The ML-estimated hardness of Cc AsCuMnS₃ has a value of 1.90 gigapascals.